Neural-network predictions

ML-r²SCAN run on LaRhAl4Sn2 [P4/mmm] finished: spectral position of the reflectivity minimum = 441 nm
ML-r2SCAN + spin-orbit coupling run on SrSb(BF4)F6 [P2_1/c] finished: r2SCAN band gap with spin-orbit coupling = 6.0 eV
ML-r2SCAN+rVV10 and r2SCAN run on Li2Y6As2Te7 [C2/m] finished: hole-polaron mass m_pol = 0.5 m₀
ML-r²SCAN run on Rh36PtZn23 [R3] finished: density = 11 g/cc
ML-r2SCAN+rVV10 run on Tl5P3 [C2/m] finished: electronic DOS g(EF) = 0.14 per eV per atom
ML-r²SCAN run on Sc2NiAs [Pmmn] finished: DOS at the Fermi level (SOC included) = 0.50 per eV per atom
ML-r²SCAN run on ScTaC [P-3m1] finished: K/μ = 2.1
ML-r2SCAN+rVV10 run on Rb3H10AuC6Cl4 [P4_1] finished: zero-point energy (ZPE) = 160 meV atom⁻¹